Ir(111) on CaF2(110) (fluorite structure)
functional: ML-r2SCAN+rVV10 with HSE06 band edges
Ec − EF at the interface: 5.2 eV

amorphous Ta0.36Ge0.17Si0.26As0.21
functional: ML-r2SCAN+rVV10
remark: a learned potential made the glass
ρ: 9.5 g/cc

Sc6Sn2B (Fm-3m)
functional: ML-r²SCAN
estimated energy band gap: 0.0 eV

HfZrMoTl (I4/mmm)
functional: ML-GGA-PBEsol
estimated energy band gap: 0.0 eV